Properties predicted by machine learning for possibly hypothetical materials (not calculations):

At the ML-DFT (r2SCAN) level, Hf2SiNiB2Rh4 [I4mm, #107] shows a 633 nm reflectance of 54.1 %.
At the ML-DFT (r2SCAN) level, Nb6MoIr [Amm2, #38] shows a N(EF) including spin-orbit coupling of 0.546 per eV per atom.
According to ML-DFT (r2SCAN), ScGeO3 [P-31m, #162] has an elastic stiffness constant C11 of 247 GPa.
According to ML-DFT (r2SCAN), Mg2Au2Ti3 [C2/m, #12] has an interband contribution to ε2 at 1.5 eV of 31.5.
According to ML-DFT (r2SCAN), LiBa2LaF8 [I-4m2] has a density of states effective mass of holes of 13.0 m0.
According to ML-r2SCAN+rVV10, NiAsP [Pmn21] has a ρλ of 18.0 ×10⁻¹⁶ Ω m².
At the ML-DFT (r2SCAN) level, YNiSn [P4/nmm, #129] shows a volume-normalized absorption cross section of a small nanosphere in water (400–700 nm) of 18.0 μm²/μm³.
At the ML-DFT (r2SCAN) level, Cu7InP2 [I4/mmm, #139] shows an interband contribution to ε2 at 3 eV of 12.4.